Surrogate-model predictions

1. YPt3 (111) covered by Ag (111): ML-predicted r2SCAN+rVV10 work of separation 2.77 J/m²
2. GdScO3 (110) covered by YScO3 (110): ML-predicted r2SCAN+rVV10 work of separation 3.97 J/m²
3. Pm-3n V3Sn(100) on Pm-3m NbRh3(100): ML-predicted r2SCAN+rVV10 work of separation 4.7 J/m²
4. Pnma YScO3(001) on Fm-3m NaCl(100): ML-predicted r2SCAN+rVV10 work of separation 0.62 J/m²
5. Pm-3m TmTl(100) on Fd-3m ZrMo2(100): ML-predicted r2SCAN+rVV10 work of separation 3.53 J/m²
6. Pm-3m ScAl3(110) on Pm-3m BaSnO3(110): ML-predicted r2SCAN+rVV10 (remark: this method failed a lab check: work of separation) work of separation 2.93 J/m²
7. Ti2AlN (0001) covered by Sr (10-11): ML-predicted r2SCAN+rVV10 work of separation 1.92 J/m²
8. TiAl (101) covered by V (110): ML-predicted r2SCAN+rVV10 work of separation 4.48 J/m²